Predictions of a model fitted to DFT for possibly hypothetical materials (not calculations).

Calculations on cubic CdSe(110) covered by fcc Au(100), coincidence cell 3 with ML-r2SCAN+rVV10 (remark: this method failed a lab check) yield a separation work of 0.98 J/m². With ML-r2SCAN+rVV10, we obtain for tetragonal Ga2AsP(001) [zincblende (100)] covered by monoclinic LaTaO4(001) (remark: this method failed a lab check) a separation work of 1.03 J/m². Calculations on orthorhombic Zn2SnO4(100) [spinel (110)] covered by B2 TbMg(110) with ML-r2SCAN+rVV10 (remark: this method failed a lab check) yield a separation work of 3.85 J/m². With ML-r2SCAN+rVV10, we obtain for C15 HfMo2(100) covered by tetragonal SrGa4(101), coincidence cell 2 (remark: this method failed a lab check) a separation work of 3.60 J/m². With ML-r2SCAN+rVV10, we obtain for P4/nmm NaMgAs(101) on R-3c Fe2O3(0001) (remark: this method failed a lab check) a separation work of 1.86 J/m². With ML-r2SCAN+rVV10, we obtain for C2/c Y2SiO5(10-1) on Pm-3m KZnF3(100) (remark: this method failed a lab check) a separation work of 1.28 J/m². With ML-r2SCAN+rVV10, we obtain for Fm-3m PbS(100) on Fd-3m MgAl2O4(100) (remark: this method failed a lab check) a separation work of 1.06 J/m². With ML-r2SCAN+rVV10, we obtain for orthorhombic RuAs2(001) covered by cubic KMgF3(100), coincidence cell 3 (remark: this method failed a lab check) a separation work of 0.52 J/m².